Values estimated by a neural network for real and hypothetical materials:

| formula | symmetry | method | mean hole effective mass mh* [m_0] |
|---|---|---|---|
| B₂Br₄CdFH₈O₂Y₃ | Pm | ML-r²SCAN+rVV10, averaged at 300 K | 2.15 |